# Neural-network predictions (not first-principles results)

HgLiNaBr4 (Imma) / ML-r²SCAN+rVV10 shifted to the HSE06 gap / onset of direct absorption at 1 per μm 3.00 eV
Sb10O24Se3 (C2) / ML-r²SCAN shifted to the HSE06 gap / onset of direct absorption at 1 per μm 4.02 eV
C4H7BBr2N2O2 (P21/c) / ML-r²SCAN+rVV10 shifted to the HSE06 gap / onset of direct absorption at 1 per μm 4.42 eV
Fe2NaS3O12 (P-1) / ML-r²SCAN+U shifted to the HSE06 gap / onset of direct absorption at 1 per μm 2.34 eV
Re2NiZn4O12 (R-3m) / ML-r²SCAN+U shifted to the HSE06 gap / onset of direct absorption at 1 per μm 3.24 eV
AgTl(IO3)4 (P-1) / ML-r²SCAN+rVV10 shifted to the HSE06 gap / onset of direct absorption at 1 per μm 3.17 eV
SSe2 (Cm) / ML-r²SCAN+rVV10 shifted to the HSE06 gap / onset of direct absorption at 1 per μm 2.09 eV
MgAs4O10 (C2/m) / ML-r²SCAN+U shifted to the HSE06 gap / onset of direct absorption at 1 per μm 4.84 eV
Mo2Mg3Si4O14 (C2/c) / ML-r²SCAN+U shifted to the HSE06 gap / onset of direct absorption at 1 per μm 4.40 eV
Ti5Y2SrAs2O19 (P3) / ML-r²SCAN shifted to the HSE06 gap / onset of direct absorption at 1 per μm 4.61 eV
Ag2Ta3Li4K3S12 (Ama2) / ML-r²SCAN+rVV10 shifted to the HSE06 gap / onset of direct absorption at 1 per μm 3.39 eV
HfZn2Ba4S9 (P321) / ML-r²SCAN shifted to the HSE06 gap / onset of direct absorption at 1 per μm 2.35 eV
TmHO (R-3m) / ML-r²SCAN shifted to the HSE06 gap / onset of direct absorption at 1 per μm 5.00 eV
ordered Ba0.75Ca0.25Se (Pmn21) / ML-r²SCAN+rVV10 shifted to the HSE06 gap / onset of direct absorption at 1 per μm 3.22 eV
Cs3Fe2N3O12 (C2/c) / ML-r²SCAN+U shifted to the HSE06 gap / onset of direct absorption at 1 per μm 4.25 eV
Lu11CuO20 (Pm) / ML-r²SCAN+U shifted to the HSE06 gap / onset of direct absorption at 1 per μm 1.74 eV
C4H7PO2Si2 (Fdd2) / ML-r²SCAN+rVV10 shifted to the HSE06 gap / onset of direct absorption at 1 per μm 5.74 eV
BiCdNaS3 (Amm2) / ML-r²SCAN+rVV10 shifted to the HSE06 gap / onset of direct absorption at 1 per μm 2.53 eV
C6H16N2O6P2Cd (C2/c) / ML-r²SCAN+rVV10 shifted to the HSE06 gap / onset of direct absorption at 1 per μm 6.77 eV
Ba3SnFe2O8 (I-43m) / ML-r²SCAN+U shifted to the HSE06 gap / onset of direct absorption at 1 per μm 4.32 eV
C9H14RuN3O5 (P-1) / ML-r²SCAN+rVV10 shifted to the HSE06 gap / onset of direct absorption at 1 per μm 2.83 eV
SnK3OF5 (Cm) / ML-r²SCAN shifted to the HSE06 gap / onset of direct absorption at 1 per μm 5.38 eV
In3ScS6 (P-31c) / ML-r²SCAN shifted to the HSE06 gap / onset of direct absorption at 1 per μm 2.48 eV
KNaPbCl6 (P-31c) / ML-r²SCAN+rVV10 shifted to the HSE06 gap / onset of direct absorption at 1 per μm 3.29 eV
B14H19N3 (P21) / ML-r²SCAN+rVV10 shifted to the HSE06 gap / onset of direct absorption at 1 per μm 4.99 eV
VSr2P3O12 (P1) / ML-r²SCAN shifted to the HSE06 gap / onset of direct absorption at 1 per μm 2.78 eV
Zn2SrNa2S4 (C2/m) / ML-r²SCAN shifted to the HSE06 gap / onset of direct absorption at 1 per μm 3.50 eV
AlAs2Te2BrCl4 (C2/c) / ML-r²SCAN+rVV10 shifted to the HSE06 gap / onset of direct absorption at 1 per μm 1.83 eV
GaNpGd3Fr4SbS9 (Imm2) / ML-r²SCAN+rVV10 shifted to the HSE06 gap / onset of direct absorption at 1 per μm 1.78 eV
NbTaNa2Te4 (P-6m2) / ML-r²SCAN+rVV10 shifted to the HSE06 gap / onset of direct absorption at 1 per μm 1.11 eV
Rb4Te3Se4 (C2/m) / ML-r²SCAN+rVV10 shifted to the HSE06 gap / onset of direct absorption at 1 per μm 1.64 eV
Ga2B8O15 (P3m1) / ML-r²SCAN shifted to the HSE06 gap + SOC / onset of direct absorption at 1 per μm 7.20 eV